SrZrO3/SrSnO3 heterojunction on a (001) Ba0.5Sr0.5Zr0.75Sn0.25O3 substrate | an ML model of a dielectric-dependent hybrid + spin-orbit coupling (remark: this method failed a lab check) | CBO (SrSnO3 relative to SrZrO3): -2.03 eV